Surrogate-model predictions

crystal	theory	remark	result
Pnma LaScO3(111) on Pnnm CaCl2(110)	ML-predicted r2SCAN+rVV10	-	ideal work of separation (W_sep) 0.9 J/m²
α-Co2Si(001) on a cubic ScSe(100) substrate	ML-predicted r2SCAN+rVV10	-	ideal work of separation (W_sep) 2.1 J/m²
cubic RbF(100) on an ε-GaSe(0001) substrate	ML-predicted r2SCAN+rVV10	-	ideal work of separation (W_sep) 0.2 J/m²
tetragonal zirconia-type HfO2(101)/Ti(0001) interface	ML-predicted r2SCAN+rVV10	this method failed a lab check: a work of adhesion's change between two substrates	separation work 2.7 J/m²
tetragonal MoO2(100) on a rhombohedral Ti2O3(01-12) substrate	ML-predicted r2SCAN+rVV10	-	ideal work of separation (W_sep) 2.7 J/m²
tetragonal ZrS(001) on a cubic NiAl(110) substrate	ML-predicted r2SCAN+rVV10	-	ideal work of separation (W_sep) 1 J/m²
cubic Ca(100) on a cubic Ba3SnO(100) substrate	ML-predicted r2SCAN+rVV10	-	ideal work of separation (W_sep) 1.3 J/m²
Fm-3m Ni(100) on P3121 AlPO4(0001)	ML-predicted r2SCAN+rVV10	this method failed a lab check: work of separation	ideal work of separation (W_sep) 1.6 J/m²
cubic ZnTe(110) on a hexagonal K3Bi(0001) substrate	ML-predicted r2SCAN+rVV10	-	ideal work of separation (W_sep) 0.3 J/m²
R32 Ni3Se2(01-12) on I4/mmm KrF2(112)	ML-predicted r2SCAN+rVV10	this method failed a lab check: work of separation	ideal work of separation (W_sep) 2.3 J/m²
Pnnm Pd2B(010) on Im-3m Nb(110)	ML-predicted r2SCAN+rVV10	-	ideal work of separation (W_sep) 3.9 J/m²
cubic GaP(110) on a monoclinic Cu2SnS3(010) substrate	ML-predicted r2SCAN+rVV10	-	ideal work of separation (W_sep) 1.7 J/m²
CdI2-type PdTe2(0001) on a hexagonal YSi2(10-10) substrate	ML-predicted r2SCAN+rVV10	-	ideal work of separation (W_sep) 0.7 J/m²
Pm-3m SmRh(110) on I-42d AgInSe2(110)	ML-predicted r2SCAN+rVV10	this method failed a lab check: work of separation	ideal work of separation (W_sep) 1.7 J/m²
Rh(111) on Ta-ended TaB2(0001) (aluminium diboride structure)	ML-predicted r2SCAN+rVV10	this method has passed no lab check, and failed one on pairs that react	separation work 6.2 J/m²
trigonal Sc2C(0001) on a tetragonal LaOCl(001) substrate	ML-predicted r2SCAN+rVV10	this method failed a lab check: work of separation	ideal work of separation (W_sep) 0.9 J/m²